Learned estimates of DFT results for possibly hypothetical materials (not simulated directly).

According to ML-r2SCANh, tetragonal Al2NP (I-42d, No. 122) has a static relative permittivity of 9.4.

At the ML-r²SCAN level, tetragonal Ba12O20Ti (I4/mmm, No. 139) shows a static relative permittivity of 29.4.

According to ML-r²SCAN, trigonal Er6O21Sn4Zr2 (P3, No. 143) has a static relative permittivity of 20.1.

According to ML-r2SCAN and HSE06, rhombohedral Ba4F23Pd4 (R-3, No. 148) has a static relative permittivity of 7.9.

At the ML-r2SCAN+U and HSE06 level, cubic Be3Ge3Mn4MoO12 (P-43n, No. 218) shows a static relative permittivity of 7.6.

According to ML-HSEsol, K4Ca7Mg7Te16 (F-43m) has a static relative permittivity of 8.8.

At the ML-r²SCAN level, monoclinic AgFeO7P2 (P21/c, No. 14) shows a static relative permittivity of 10.5.

At the ML-r²SCAN level, orthorhombic AsO7Sc3 (C2221, No. 20) shows a static relative permittivity of 21.8.